Task: estimate the ML-r2SCAN result for orthorhombic PdPt2P6 (space group Pnnm, No. 58).
Answer: elastic shear modulus 112 GPa